Values estimated by a neural network for materials that may not exist (not calculations)

| compound | functional | remark | refractive index at 633 nm |
|---|---|---|---|
| amorphous Al50Y37Hf13 oxide | ML-r2SCAN with HSE06's shift | a learned potential made the glass; this method failed a lab check | 1.86 |
| amorphous Si55B24Al21 oxynitride with 54% N | ML-r2SCAN with HSE06's shift | a learned potential made the glass; this method failed a lab check | 1.79 |
| amorphous Co54Ge46 oxide | ML-r2SCAN with HSE06's shift | a learned potential made the glass; this method failed a lab check | 1.89 |
| Te-Al-Ga-O glass (cation ratio Te:Al:Ga = 53:39:8) | ML-r2SCAN with HSE06's shift | a learned potential made the glass; this method failed a lab check | 1.95 |
| lanthanum-oxygen glass (71 at.% La and 29 at.% O, ρ = 2.329 g/cm³) | ML-r2SCAN with HSE06's shift | a learned potential made the glass; this method failed a lab check | 2.31 |
| amorphous Sn68Ga17Si10Zn5 oxide | ML-r2SCAN with HSE06's shift | a learned potential made the glass; this method failed a lab check | 1.99 |
| amorphous Zr57Ti33Sc10 oxide | ML-r2SCAN with HSE06's shift | a learned potential made the glass; this method failed a lab check | 2.25 |
| amorphous In60Ga33Zn7 oxide | ML-r2SCAN with HSE06's shift | a learned potential made the glass; this method failed a lab check | 2.06 |
| Zr-Zn-O glass (cation ratio Zr:Zn = 50:50) | ML-r2SCAN with HSE06's shift | a learned potential made the glass; this method failed a lab check | 2.10 |
| Al-Zn-Pb-O glass (cation ratio Al:Zn:Pb = 62:27:11) | ML-r2SCAN with HSE06's shift | a learned potential made the glass; this method failed a lab check | 1.83 |
| IGTO glass (Ga:Sn:In = 50:45:5) | ML-r2SCAN with HSE06's shift | a learned potential made the glass; this method failed a lab check | 2.00 |
| amorphous B78H12Si10 at 1.802 g/cm³ | ML-r2SCAN with HSE06's shift | a learned potential made the glass; this method failed a lab check | 2.9 |
| Ta-Zr-Nb-Lu-O glass (cation ratio Ta:Zr:Nb:Lu = 43:24:20:13) | ML-r2SCAN with HSE06's shift | a learned potential made the glass; this method failed a lab check | 2.12 |
| Ti-In-W-O glass (cation ratio Ti:In:W = 61:28:11) | ML-r2SCAN with HSE06's shift | a learned potential made the glass; this method failed a lab check | 2.25 |
| Ta-Al-O glass (cation ratio Ta:Al = 71:29) | ML-r2SCAN with HSE06's shift | a learned potential made the glass; this method failed a lab check | 1.98 |
| Ga-La-Nb-O glass (cation ratio Ga:La:Nb = 52:39:9) | ML-r2SCAN with HSE06's shift | a learned potential made the glass; this method failed a lab check | 1.98 |